# Neural-network predictions for real and hypothetical materials

We ran ML-r2SCAN with HSE06 band edges on S on F's site in ZrF4 in P21/c (remark: further charges may be stable) and found that its ε(+1/0) − E_v is 3.77 eV.
We ran ML-HSE06 on La on Ca's site in CaZrSi2O7 in C2 (remark: further charges may be stable) and found that its ε(+1/0) − E_v is 5.37 eV.